A fitted model's guesses for known or invented materials (not simulated directly)

Compound; Symmetry; System; Method; Result
Cs2KYbF6; Fm-3m; neutral F vacancy, F-rich; ML-r2SCAN meta-GGA; defect formation energy 5.16 eV
TaC(100)/GaS monolayer; -; -; ML-r2SCAN+rVV10; unrelaxed work of adhesion 0.70 J m-2